Estimated by a model fitted to DFT

wurtzite GaN (P63mc), As on Ga's site next to Y on Ga's site
functional: ML-predicted HSE06
remark: shallow levels aren't counted
(2+/0) CTL above the VBM: 2.44 eV

rutile GeO2 (P42/mnm), vacancy of Ge next to interstitial Cr
functional: estimated HSE06
remark: shallow levels aren't counted
(2+/1+) CTL above the VBM: 0.65 eV

HfO2 (Pca21), Si on Hf's site next to W on Hf's site
functional: ML-HSE06
remark: shallow levels aren't counted
(0/1-) CTL above the VBM: 4.81 eV

monoclinic ZrO2 (P2_1/c, monoclinic), Fe_i-C_O associate
functional: ML-estimated HSE06
remark: shallow levels aren't counted
(1-/2-) CTL above the VBM: 4.4 eV

2H-WS2 (P63/mmc), Si on S's site next to interstitial N
functional: ML-predicted HSE06
remark: shallow levels aren't counted
(0/1-) CTL above the VBM: 0.8 eV

wurtzite BeO, Nb_Be-Cl_O associate
functional: ML-predicted HSE06
remark: shallow levels aren't counted
(0/1-) CTL above the VBM: 7.88 eV

2H-WSe2 (P6_3/mmc, hexagonal), Sn_W-Cl_Se associate
functional: surrogate HSE06
remark: shallow levels aren't counted
(0/1-) CTL above the VBM: 0.24 eV

zincblende SiC, Pt_C-Be_Si associate
functional: ML-predicted HSE06
remark: shallow levels aren't counted
(2+/1+) CTL above the VBM: 0.74 eV

θ-Al2O3 (C2/m), Lu on Al's site next to a vacancy of Al
functional: estimated HSE06
remark: shallow levels aren't counted
(0/1-) CTL above the VBM: 1.23 eV

alpha-quartz SiO2 (P3_221, trigonal), Cu_i-B_Si associate
functional: surrogate HSE06
remark: shallow levels aren't counted
(1+/0) CTL above the VBM: 2.74 eV

orthorhombic Si2N2O (Cmc2_1, orthorhombic), Vac_Si-Te_O associate
functional: surrogate HSE06
remark: shallow levels aren't counted
(3-/4-) CTL above the VBM: 5.45 eV

C (Fd-3m), N on C's site next to Si on C's site
functional: estimated HSE06
remark: shallow levels aren't counted
(0/1-) CTL above the VBM: 4.3 eV

wurtzite AlN, In_Al-Ca_Al associate
functional: ML-HSE06
remark: shallow levels aren't counted
(1+/0) CTL above the VBM: 0.49 eV

cassiterite (SnO2), Cr_i-Si_Sn associate
functional: ML-HSE06
remark: shallow levels aren't counted
(3+/2+) CTL above the VBM: 1.5 eV

zircon-type HfSiO4, P_Si-Ag_Hf associate
functional: ML-HSE06
remark: shallow levels aren't counted
(2-/4-) CTL above the VBM: 6.44 eV

bixbyite In2O3 (Ia-3), Ca on In's site next to La on In's site
functional: ML-estimated HSE06
remark: shallow levels aren't counted
(1+/0) CTL above the VBM: 0.5 eV